# Machine-learning estimates for materials that may not exist (not first-principles results)

| formula | symmetry | system | theory | remark | result |
|---|---|---|---|---|---|
| Sb2Te3 monolayer supported on PtTe | - | - | ML-r2SCAN+rVV10 | - | ideal work of separation (unrelaxed) 0.34 J/m² |
| orthorhombic strontium aluminum fluoride SrAlF5 | P212121, orthorhombic | - | ML-r2SCAN | - | hole effective mass mh* 16.9 m0 |
| amorphous Ge5S11Se61Ta23 | - | - | ML-HSE06 | a learned potential made the glass | estimated band gap excluding tail states 2.16 eV |
| amorphous Al0.81Mg0.07Sc0.07Si0.05O1.49 | - | - | ML-HSE06 | a learned potential made the glass | estimated energy gap including band tails 5.27 eV |
| Cs2HPO3 | Pnma | - | ML-HSE06 | - | estimated band gap 6.51 eV |
| MnGe3O4 | Pmn21 | (110) surface, from the bulk band edges | ML-r2SCAN+rVV10 | - | VBM depth below vacuum 5.13 eV |
| rhombohedral rhodium zinc strontium oxide RhZn2SrO6 | R3, rhombohedral | - | ML-r2SCAN | - | formation enthalpy -1.50 eV/atom |
| amorphous Zr85B13Ga2 | - | - | ML-r2SCAN | a learned potential made the glass | mass density 6.38 g cm⁻³ |
| BiOI monolayer supported on VS2 | - | - | ML-r2SCAN+rVV10 | - | ideal work of separation (unrelaxed) 0.26 J/m² |
| amorphous HfO2-Al2O3-TiO2 (14.3 mol% Al2O3 and 11.4 mol% TiO2, balance HfO2) | - | - | ML-r2SCAN with HSE06's shift | a learned potential made the glass; this method failed a lab check | estimated band gap energy by the Tauc method 4.35 eV |
| (011)-oriented orthorhombic cesium iron selenide CsFe2Se3 surface | Cmcm, orthorhombic | - | ML-r2SCAN+rVV10 | - | VBM depth below vacuum 4.73 eV |
| tetragonal NaBH4 | P42/nmc, tetragonal | - | ML-r2SCAN | without LO-TO splitting | highest Γ-point phonon frequency 2540 1/cm |
| GeS monolayer supported on NbSe2 | - | - | ML-r2SCAN+rVV10 with HSE06 band edges | this method failed a lab check | n-type Schottky barrier 2.14 eV |
| In0.25Ga0.75As0.125P0.875–Al0.5625Ga0.4375As0.125P0.875 heterointerface (substrate: GaP(001)) | - | - | ML-HSE06 + SOC | this method failed a lab check | band offset VBM(In0.25Ga0.75As0.125P0.875) − VBM(Al0.5625Ga0.4375As0.125P0.875) 0.44 eV |
| tetragonal Ga5Ni4Ru intermetallic | P4/mmm, tetragonal | - | ML-r2SCAN | - | bulk modulus B0 183 GPa |
| hexagonal Mg4OI6 | P63mc, hexagonal | - | ML-HSE06 | - | clamped-ion dielectric permittivity ε(∞) 4.19 |
| tetragonal Pt4Ga2AlTi2Sc | P4/mbm, tetragonal | - | ML-r2SCAN | - | bulk modulus B0 170 GPa |
| Na2InGaTe4 | I-4 | neutral Na vacancy, Na-rich | ML-r2SCAN+rVV10 | - | formation energy 2.28 eV |
| Ti5Si3 in contact with GaN(0001) | - | - | ML-r2SCAN with HSE06 band edges | this method failed a lab check | n-type Schottky barrier 0.25 eV |
| CuMoO4 | Imma | - | ML-HSE06 | - | clamped-ion dielectric permittivity ε(∞) 3.98 |
| cubic barium magnesium gold silicide BaMgAu2Si2 | Pm-3m, cubic | - | ML-r2SCAN | - | bulk modulus B0 80 GPa |
| NaBr(100)/BP(110) heterojunction | - | - | ML-r2SCAN+rVV10 with HSE06 band edges | - | band offset VBM(NaBr) − VBM(BP) -1.40 eV |
| NiAl(110) on RhTe(10-10) | - | - | ML-r2SCAN+rVV10 | this method failed a lab check | work of interfacial separation 1.71 J/m² |
| rhombohedral Bi | R-3m, rhombohedral | Cu in dilute solid solution | ML-r2SCAN+rVV10 | - | solution energy E_sol (elemental solute reference) 1.65 eV |
| amorphous Y2O3-SiO2 (37.9 mol% Y2O3, balance SiO2) | - | - | ML-r2SCAN+rVV10 | a learned potential made the glass | Young's modulus E 97 GPa |
| NiSi(001) on CoPt(001) | - | - | ML-r2SCAN+rVV10 | this method failed a lab check | work of interfacial separation 4.23 J/m² |
| tetragonal SrTi6Mg intermetallic | P4/mmm, tetragonal | - | ML-r2SCAN | - | elastic shear modulus 31.7 GPa |
| monoclinic SrSnC2O6 | C2, monoclinic | - | ML-r2SCAN and HSE06 | - | static εr 11.4 |
| Ti3Ga in contact with ZnO(000-1) | - | - | ML-r2SCAN | - | interface energy -4.89 J/m² |
| (110)-oriented monoclinic rhodium vanadium telluride RhVTe2 surface | P21/m, monoclinic | - | ML-r2SCAN | - | vacuum work function 4.68 eV |
| tetragonal strontium nickel sulfide SrNi2S3 | P41212, tetragonal | - | ML-r2SCAN+rVV10, quasi-harmonic to first order | - | direction-averaged linear expansion coefficient αL(300 K) computed with the r2SCAN functional 10.0 10⁻⁶/K |
| interface between amorphous La0.7Y0.3O1.29N0.14 and 4H-SiC | - | - | ML-r2SCAN with hybrid band edges | a learned potential made the glass; this method failed a lab check | band offset CBM(La0.7Y0.3O1.29N0.14) − CBM(4H-SiC) -0.05 eV |